Within ML-r2SCAN with HSE06 band edges, the Cl_S defect in distorted perovskite calcium hafnium sulfide (remark: further charges may be stable) is found to have a (+1/0) level relative to the valence band maximum of 2.3 eV.
The Nd_Zn defect in cubic ZnSe (zinc monoselenide) in F-43m was studied in ML-HSE06 (remark: further charges may be stable; 4f levels left out), where its (+1/0) level relative to the valence band maximum equals 2.4 eV.
The Va_N defect in rhombohedral In2(CN2)3 in R-3c was studied in ML-DD-RSH-CAM (remark: further charges may be stable), where its (+1/0) level relative to the valence band maximum equals 4.0 eV.
The F_O defect in monoclinic CaP2O6 (calcium metaphosphate) in Cc was studied in ML-r2SCAN with HSE06 band edges (remark: further charges may be stable), where its (+1/0) level relative to the valence band maximum equals 4.5 eV.
Within ML-r2SCAN with HSE06 band edges, the Al_Zn defect in kesterite copper zinc tin sulphide (remark: further charges may be stable) is found to have a (+1/0) level relative to the valence band maximum of 1.3 eV.
Within ML-r2SCAN+rVV10 with HSE06 band edges, the H_i defect in orthorhombic V2O5 (divanadium pentoxide) in Pnma (remark: further charges may be stable) is found to have a (+1/0) level relative to the valence band maximum of 2.7 eV.
The Ag_Sn defect in monoclinic Mg2Sn2As3P in C2 was studied in ML-DD-RSH-CAM (remark: further charges may be stable), where its (+1/0) level relative to the valence band maximum equals 0.3 eV.
Within ML-HSE06, the Si_Ga defect in rhombohedral HgGa4P4Se in R3m (remark: further charges may be stable) is found to have a (+1/0) level relative to the valence band maximum of 1.6 eV.
The Mn_Sr defect in monoclinic Ra5SrS6 in C2/m was studied in ML-HSE06 (remark: further charges may be stable), where its (+1/0) level relative to the valence band maximum equals 0.4 eV.
Within ML-HSE06, the Va_B defect in rhombohedral BaZr(BO3)2 (barium zirconium borate) in R-3 (remark: further charges may be stable) is found to have a (+1/0) level relative to the valence band maximum of 2.2 eV.
Within ML-DD-RSH-CAM, Al on Mg's site in BaMgO2 in Cmcm (remark: further charges may be stable) is found to have a (+1/0) level relative to the valence band maximum of 6.1 eV.
The H_i defect in monoclinic Ca3B2S6 in C2/c was studied in ML-HSE06 (remark: further charges may be stable), where its (+1/0) level relative to the valence band maximum equals 1.6 eV.
Within ML-HSE06, the Va_Os defect in monoclinic Rb5OsO6 in C2/m (remark: further charges may be stable) is found to have a (+1/0) level relative to the valence band maximum of 0.8 eV.
Within ML-r2SCAN with HSE06 band edges, the Sb_Ge defect in monoclinic BaGa2Ge2O8 in P2_1/c (remark: further charges may be stable) is found to have a (+1/0) level relative to the valence band maximum of 3.6 eV.
N on Te's site in BaGeTeO6 in P-6c2 was studied in ML-HSE06 (remark: further charges may be stable), where its (+1/0) level relative to the valence band maximum equals 1.3 eV.
Within ML-r2SCAN with HSE06 band edges, the Ba_i defect in orthorhombic Ba2Bi2O7 in Imma (remark: further charges may be stable) is found to have a (+1/0) level relative to the valence band maximum of 1.4 eV.